# A fitted model's guesses for possibly hypothetical materials

crystal; symmetry; theory; result
Ca4PdSn8; Fddd; ML-DFT-r2SCAN; shear modulus 19 GPa
cubic AuOsSc2; Fm-3m; ML-DFT-PBEsol; predicted Eg 0.0 eV